A fitted model's guesses for known or invented materials (not calculations):

We ran ML-r2SCAN+rVV10 on Ni3Pt9Au2C2 in Pm and found that its spin polarisation of current is 15 %.

When Ca2Pd2Bi in P4/mbm is calculated with ML-DFT-r2SCAN, the lowest plasma frequency is 3.5 eV.